# Neural-network predictions for known or invented materials (not calculations)

Calculations on cubic La$_5$Ti$_6$Al$_{17}$Zn$_4$Os$_7$ (space group Fm-3m, #225) with ML-r2SCAN meta-GGA yield a mean ε2 over 800–2500 nm (interband only, no Drude term) of 38.
Calculations on LaIrCuIn5 (space group Imm2) with ML-r2SCAN meta-GGA yield a D(E$_F$) of 0.36 per eV per atom.
With ML-r2SCAN+rVV10 shifted to the HSE06 gap, we obtain for Ca6ZrSe8 (space group Fm-3m) a direct absorption coefficient at 589 nm of 0 per μm.
Calculations on hexagonal Gd$_3$MnGaS$_7$ (space group P6$_3$, #173) with ML-r2SCAN and HSE06 yield a max. thickness-shear k² of 6 %.
With ML-r2SCAN meta-GGA, we obtain for tetragonal CaRhIn (space group P4/nmm, #129) a lowest unscreened intraband plasma energy over electric-field directions of 2.2 eV.
Calculations on orthorhombic Mo$_5$NiZn$_6$ (space group Immm, #71) with ML-r2SCAN meta-GGA yield a lowest plasmon excitation energy of 17 eV.
With ML-r2SCAN+rVV10 shifted to the HSE06 gap, we obtain for triclinic Ge$_9$H$_{12}$FN$_3$O$_3$Zn (space group P-1, #2) an Abbe number (ν$_d$) of 15.
Calculations on tetragonal BaSrY$_2$NiS$_5$ (space group P4/nmm, #129) with ML-r2SCAN+rVV10 yield a R at the reflectance dip of 16 %.
Calculations on orthorhombic Y$_3$Ag$_2$In$_9$ (space group Immm, #71) with ML-r2SCAN meta-GGA yield a N(E$_F$) with SOC of 0.35 per eV per atom.
Calculations on tetragonal TbScMnP$_2$ (space group P4$_2$/mmc, #131) with ML-r2SCAN meta-GGA yield a phonon free energy F$_{ph}$(50 K) of 38 meV/atom.
With ML-r2SCAN meta-GGA, we obtain for rhombohedral Rb$_2$BaWO$_6$ (space group R-3, #148) a basal-plane hole effective mass of 6 mₑ.
Calculations on monoclinic GdDy$_3$O$_6$ (space group Cc, #9) with ML-r2SCAN meta-GGA (remark: 4f moments left out) yield a maximum local magnetic moment of 7 μ_B.